La6Al11NbO28 (space group C2) was studied in ML-DFT-r2SCAN, where its electronic contribution to the dielectric constant equals 3.31. Within ML-r2SCAN and r2SCAN+rVV10, Sr2MgS3 (space group No. 164) is found to have an electronic contribution to the dielectric constant of 4.61. Within ML-DFT-r2SCAN, H8C11 (space group No. 1) is found to have an ion-clamped dielectric constant (r²SCAN) of 3.25. Within ML-r2SCAN and HSE06, Li2AgH2IrF9 (space group No. 164) is found to have an electronic contribution to the dielectric constant of 2.39. Within ML-DFT-r2SCAN, Sr2MoO5 (space group No. 108) is found to have an electronic contribution to the dielectric constant of 3.39. Within ML-r2SCANh, BaTaNbTe6 (space group P3) is found to have an electronic contribution to the dielectric constant of 12.4. Within ML-DFT-r2SCAN, Ba2ZrTiSe6 (space group No. 33) is found to have an ion-clamped dielectric constant (r²SCAN) of 10.7. Within ML-DFT-r2SCAN, BiMgO(AsO4) (space group No. 2) is found to have an electronic contribution to the dielectric constant of 3.74. Hf4Zn8Si3GeO24 (space group No. 4) was studied in ML-DFT-r2SCAN, where its ion-clamped dielectric constant (r²SCAN) equals 3.67. Within ML-DFT-r2SCAN, InPS (space group No. 55) is found to have an ion-clamped dielectric constant (r²SCAN) of 7.74. CsSb2S4 (space group P-1) was studied in ML-r2SCAN and r2SCAN+rVV10, where its electronic contribution to the dielectric constant equals 7.12. Within ML-DFT-HSE06, MgGe2S5 (space group No. 227) is found to have an electronic contribution to the dielectric constant of 5.46. Within ML-DFT-r2SCAN, RuAs3 (space group P-1) is found to have an electronic contribution to the dielectric constant of 19.0. Ca3V3Zn2As2O16 (space group No. 2) was studied in ML-DFT-r2SCAN, where its electronic contribution to the dielectric constant equals 4.45. Within ML-DFT-HSE06, Zn6H6Cs2O6 (space group No. 12) is found to have an electronic contribution to the dielectric constant of 2.91. Within ML-HSE06, on the structure from r2SCAN, Sr4Ti5Ge4O22 (space group No. 15) is found to have a high-frequency dielectric constant (HSE06) of 3.96.